Estimates for ideal, clean interfaces

I4/mcm Ta2B(101) on Pnma CaH2(011) / ML-estimated r²SCAN+rVV10 (remark: this method failed a lab check: work of separation) / work of interfacial separation 2.2 J m-2
Fm-3m DyH2(111) on P63mc ZnS(10-10) [4H polytype] / ML-estimated r²SCAN+rVV10 (remark: this method failed a lab check: work of separation) / work of interfacial separation 1.2 J m-2
tetragonal Tb$_{2}$O$_{2}$Te (103) with a L12 HfIr$_{3}$ (100) overlayer / ML-estimated r²SCAN+rVV10 (remark: this method failed a lab check: work of separation) / work of interfacial separation 2.2 J m-2
trigonal CaO$_{2}$H$_{2}$ (0001) with a tetragonal Hf$_{2}$Ge (112) overlayer / ML-estimated r²SCAN+rVV10 (remark: this method failed a lab check: work of separation) / work of interfacial separation 0.9 J m-2
tetragonal ScPO$_{4}$ (110) with a palmierite-type Ba$_{3}$P$_{2}$O$_{8}$ (0001) overlayer / ML-estimated r²SCAN+rVV10 / work of interfacial separation 0.6 J m-2
cubic RuSi (110) with a cubic V$_{3}$Sb (110) overlayer / ML-estimated r²SCAN+rVV10 (remark: this method failed a lab check: work of separation) / work of interfacial separation 5.7 J m-2
cubic RhSi (111) with a cubic TiRu (111) overlayer / ML-estimated r²SCAN+rVV10 / work of interfacial separation 4.8 J m-2
ferroelectric orthorhombic HfO$_{2}$ (210) with a WC-type ZrTe (10-11) overlayer / ML-estimated r²SCAN+rVV10 (remark: this method failed a lab check: work of separation) / work of interfacial separation 1.8 J m-2
rock-salt TbN (100) with a bcc Li (110) overlayer / ML-estimated r²SCAN+rVV10 (remark: this method failed a lab check: work of separation) / work of interfacial separation 1.2 J m-2
L12 CuAu$_{3}$ (111) with a hexagonal WN (10-12) overlayer / ML-estimated r²SCAN+rVV10 / work of interfacial separation 3.6 J m-2
I4/mcm Mo2B(001) on Fm-3m Ir2P(100) / ML-estimated r²SCAN+rVV10 / work of interfacial separation 6.7 J m-2
I-4 Zr3Te(101) on I-42d ZnGeAs2(101) / ML-estimated r²SCAN+rVV10 (remark: this method failed a lab check: work of separation) / work of interfacial separation 2 J m-2
Pm-3m AuZn(100) on P3121 IrGe4(10-11) / ML-estimated r²SCAN+rVV10 / work of interfacial separation 2.1 J m-2
hexagonal WN (10-12) with a tetragonal Pd$_{4}$S (110) overlayer / ML-estimated r²SCAN+rVV10 / work of interfacial separation 4.2 J m-2
rhombohedral InBO$_{3}$ (10-11) with a tetragonal Mo$_{5}$Si$_{3}$ (101) overlayer / ML-estimated r²SCAN+rVV10 (remark: this method failed a lab check: work of separation) / work of interfacial separation 2.2 J m-2
tetragonal Rb$_{2}$HgO$_{2}$ (001) with a tetragonal MgSiAs$_{2}$ (001) overlayer / ML-estimated r²SCAN+rVV10 / work of interfacial separation 0.4 J m-2
orthorhombic Zr$_{3}$AlN (001) with a fcc Ni (111) overlayer / ML-estimated r²SCAN+rVV10 / work of interfacial separation 4 J m-2
GaSe (0001) [P6$_{3}$/mmc] with a bcc Mo (110) overlayer / ML-estimated r²SCAN+rVV10 (remark: this method failed a lab check: work of separation) / work of interfacial separation 1.2 J m-2
cubic TiRu (110) with a tetragonal TiAl$_{3}$ (112) overlayer / ML-estimated r²SCAN+rVV10 / work of interfacial separation 4.3 J m-2
cubic TaC (100) with a fcc Ni (110) overlayer / ML-estimated r²SCAN+rVV10 / work of interfacial separation 3 J m-2
P-62m CaAgAs(10-10) on P-3m1 SrMg2Sb2(10-11) / ML-estimated r²SCAN+rVV10 / work of interfacial separation 1 J m-2
cubic GaAs (111)A with a hexagonal Ni$_{3}$N (0001) overlayer / ML-estimated r²SCAN+rVV10 (remark: this method failed a lab check: work of separation) / work of interfacial separation 2.5 J m-2
Sb (0001) on a TiAl-terminated Ti$_{3}$AlC (111) substrate / ML-estimated r²SCAN+rVV10 (remark: this method has passed no lab check, and failed one on pairs that react) / work of separation (WoS) 1.9 J m-2
kesterite Cu$_{2}$ZnSnS$_{4}$ (100) with a hexagonal ScB$_{2}$ (11-20) overlayer / ML-estimated r²SCAN+rVV10 (remark: this method failed a lab check: work of separation) / work of interfacial separation 2.2 J m-2